Estimates for ideal, clean interfaces

formula; method; remark; work of separation (WoS) [J m-2]
Pt2Ge(10-11)/YNi2(110) junction; estimated r2SCAN+rVV10; -; 3.9
Cs2SnCl6(111)/ZrSe2(0001) junction; estimated r2SCAN+rVV10; -; 0.23
CaAg(001)/tetragonal BaTiO3(110) junction; estimated r2SCAN+rVV10; this method failed a lab check: work of separation; 1.56
Sr2Ta2O7(010)/SiSe2(110) junction; estimated r2SCAN+rVV10; -; 0.25